Predictions of a model fitted to DFT for real and hypothetical materials (not calculations)

With ML-HSE06 + SOC, we obtain for the junction between Ge0.78125Si0.21875 and Ge0.53125Si0.46875 on a (001) InP substrate (remark: this method failed a lab check) a CBO (Si0.46875Ge0.53125 − Si0.21875Ge0.78125) of -0.1 eV.

With ML-HSE06 + SOC, we obtain for the junction between AlP0.9375As0.0625 and MgS on a (110) InSb substrate (remark: this method failed a lab check) a CBO (MgS − AlAs0.0625P0.9375) of 0.7 eV.

With ML-HSE06 + SOC, we obtain for the junction between Al0.0625In0.9375As and Ga0.6875Al0.3125Sb on a (001) ZnSe substrate (remark: this method failed a lab check) a CBO (Al0.3125Ga0.6875Sb − In0.9375Al0.0625As) of 0.7 eV.

Calculations on GaAs0.125Sb0.875/Hg0.125Zn0.875Se on InP(001) with ML-HSE06 + SOC (remark: this method failed a lab check) yield a CBO (Hg0.125Zn0.875Se − GaAs0.125Sb0.875) of -0.4 eV.

Calculations on the junction between Zn0.875Mg0.125O and Ga0.1875Al0.8125N on a (0001) ZnO substrate with ML-HSE06 + SOC (remark: this method failed a lab check) yield a CBO (Al0.8125Ga0.1875N − Mg0.125Zn0.875O) of 1.2 eV.

Calculations on the junction between MgS0.4375Se0.5Te0.0625 and Ga0.5625Al0.4375As on a (001) GaAs0.9375P0.0625 substrate with ML-HSE06 + SOC (remark: this method failed a lab check) yield a CBO (Al0.4375Ga0.5625As − MgS0.4375Se0.5Te0.0625) of 0.1 eV.

With ML-HSE06 + SOC, we obtain for the junction between Si and Si0.125Ge0.84375Sn0.03125 on a (001) Si substrate (remark: this method failed a lab check) a CBO (Si0.125Ge0.84375Sn0.03125 − Si) of 0.3 eV.

With ML-HSE06 + SOC, we obtain for Ge0.875Sn0.125/ZnS0.25Se0.625Te0.125 on InP(110) (remark: this method failed a lab check) a CBO (ZnS0.25Se0.625Te0.125 − Ge0.875Sn0.125) of 0.3 eV.

Calculations on the junction between In0.625Al0.1875Ga0.1875As and AlAs on a (001) GaAs substrate with ML-HSE06 + SOC (remark: this method failed a lab check) yield a CBO (AlAs − In0.625Al0.1875Ga0.1875As) of 0.4 eV.

With ML-HSE06 + SOC, we obtain for the junction between Al0.4375In0.5625As and GaAs on a (001) Al0.6875Ga0.3125Sb substrate (remark: this method failed a lab check) a CBO (GaAs − In0.5625Al0.4375As) of -0.3 eV.

With ML-HSE06 + SOC, we obtain for the junction between Al0.9375In0.0625P and Ga0.875In0.125P on a (110) Ge substrate (remark: this method failed a lab check) a CBO (In0.125Ga0.875P − In0.0625Al0.9375P) of 0.3 eV.

Calculations on the junction between Ge0.5Si0.5 and ZnTe0.375Se0.625 on a (001) Si0.75Ge0.25 substrate with ML-HSE06 + SOC (remark: this method failed a lab check) yield a CBO (ZnSe0.625Te0.375 − Si0.5Ge0.5) of 0.2 eV.

With ML-HSE06 + SOC, we obtain for the junction between AlSb0.9375As0.0625 and AlSb on a (001) ZnTe substrate (remark: this method failed a lab check) a CBO (AlSb − AlAs0.0625Sb0.9375) of 0.0 eV.

Calculations on the junction between Ge0.875Si0.125 and GaAs on a (001) GaAs substrate with ML-HSE06 + SOC (remark: this method failed a lab check) yield a CBO (GaAs − Si0.125Ge0.875) of 0.0 eV.

With ML-HSE06 + SOC, we obtain for CdS/In0.9375Al0.0625As0.625P0.375 on AlAs0.55Sb0.45(001) (remark: this method failed a lab check) a CBO (In0.9375Al0.0625As0.625P0.375 − CdS) of 0.0 eV.

With ML-HSE06 + SOC, we obtain for MgS0.875Se0.125/Al0.6875Ga0.3125As0.875P0.125 on GaAs(001) (remark: this method failed a lab check) a CBO (Al0.6875Ga0.3125As0.875P0.125 − MgS0.875Se0.125) of -0.1 eV.

With ML-HSE06 + SOC, we obtain for the junction between Ge0.46875Si0.53125 and Al0.6875Ga0.3125As0.375P0.625 on a (001) AlAs0.625P0.375 substrate (remark: this method failed a lab check) a CBO (Al0.6875Ga0.3125As0.375P0.625 − Si0.53125Ge0.46875) of 0.0 eV.

With ML-HSE06 + SOC, we obtain for the junction between In0.1875Ga0.8125As0.625Sb0.375 and Ga0.5Al0.5Sb on a (001) GaSb substrate (remark: this method failed a lab check) a CBO (Al0.5Ga0.5Sb − In0.1875Ga0.8125As0.625Sb0.375) of 1.0 eV.

With ML-HSE06 + SOC, we obtain for the junction between In0.0625Al0.0625Ga0.875Sb and In0.625Al0.375As0.5Sb0.5 on a (110) InP substrate (remark: this method failed a lab check) a CBO (In0.625Al0.375As0.5Sb0.5 − In0.0625Al0.0625Ga0.875Sb) of -0.1 eV.

Calculations on the junction between CdSe0.25S0.75 and AlAs on a (001) InP substrate with ML-HSE06 + SOC (remark: this method failed a lab check) yield a CBO (AlAs − CdS0.75Se0.25) of 0.8 eV.

With ML-HSE06 + SOC, we obtain for the junction between InAs and Zn0.4375Mg0.5625S0.4375Se0.5625 on a (001) InP substrate (remark: this method failed a lab check) a CBO (Zn0.4375Mg0.5625S0.4375Se0.5625 − InAs) of 1.1 eV.

With ML-HSE06 + SOC, we obtain for GaAs0.5625P0.4375/In0.4375Ga0.5625P on GaAs(001) (remark: this method failed a lab check) a CBO (In0.4375Ga0.5625P − GaAs0.5625P0.4375) of 0.0 eV.

With ML-HSE06 + SOC, we obtain for the junction between MgSe0.0625S0.9375 and In0.25Al0.5625Ga0.1875As0.4375Sb0.5625 on a (001) GaAs substrate (remark: this method failed a lab check) a CBO (In0.25Al0.5625Ga0.1875As0.4375Sb0.5625 − MgS0.9375Se0.0625) of -0.2 eV.

Calculations on the junction between CdTe0.25S0.75 and Mg0.6875Hg0.3125Se on a (001) Hg0.3125Cd0.6875S substrate with ML-HSE06 + SOC (remark: this method failed a lab check) yield a CBO (Hg0.3125Mg0.6875Se − CdS0.75Te0.25) of 0.1 eV.

Calculations on the junction between AlP0.5As0.5 and AlP0.4375As0.5625 on a (001) GaAs substrate with ML-HSE06 + SOC (remark: this method failed a lab check) yield a CBO (AlAs0.5625P0.4375 − AlAs0.5P0.5) of 0.0 eV.

With ML-HSE06 + SOC, we obtain for In0.4375Ga0.5625P0.3125Sb0.6875/In0.5Al0.5As0.75P0.25 on In0.375Al0.625As(001) (remark: this method failed a lab check) a CBO (In0.5Al0.5As0.75P0.25 − In0.4375Ga0.5625P0.3125Sb0.6875) of 0.1 eV.

With ML-HSE06 + SOC, we obtain for the junction between MgSe and In0.6875Al0.3125As0.6875P0.3125 on a (001) GaSb substrate (remark: this method failed a lab check) a CBO (In0.6875Al0.3125As0.6875P0.3125 − MgSe) of -0.8 eV.

Calculations on ZnS0.4375Te0.5625/In0.25Al0.75As0.875P0.125 on GaAs(001) with ML-HSE06 + SOC (remark: this method failed a lab check) yield a CBO (In0.25Al0.75As0.875P0.125 − ZnS0.4375Te0.5625) of -0.2 eV.

With ML-HSE06 + SOC, we obtain for In0.3125Ga0.6875As0.3125Sb0.6875/In0.8125Al0.1875As on MgS0.5Te0.5(110) (remark: this method failed a lab check) a CBO (In0.8125Al0.1875As − In0.3125Ga0.6875As0.3125Sb0.6875) of -0.3 eV.

With ML-HSE06 + SOC, we obtain for the junction between Al0.375Ga0.625As0.5625Sb0.4375 and Hg0.25Cd0.3125Mg0.4375Se on a (001) Zn0.125Cd0.875Se substrate (remark: this method failed a lab check) a CBO (Hg0.25Cd0.3125Mg0.4375Se − Al0.375Ga0.625As0.5625Sb0.4375) of -0.6 eV.

Calculations on the junction between Ge and GaSb on a (110) In0.5Al0.5As substrate with ML-HSE06 + SOC (remark: this method failed a lab check) yield a CBO (GaSb − Ge) of 0.6 eV.

Calculations on InAs0.875Sb0.125/Cd0.9375Mg0.0625Se0.8125Te0.1875 on GaSb(110) with ML-HSE06 + SOC (remark: this method failed a lab check) yield a CBO (Cd0.9375Mg0.0625Se0.8125Te0.1875 − InAs0.875Sb0.125) of 0.4 eV.